ML-r2SCAN+rVV10 with HSE06 band edges predicts that Ca-terminated CaZrO3(010) with a RuAl(110) overlayer has a Schottky barrier height for electrons of 1.93 eV.

ML-r2SCAN+rVV10 with HSE06 band edges gives TiO2-terminated SrTiO3(001) with a Zn(0001) overlayer a Schottky barrier height for electrons of 0.25 eV.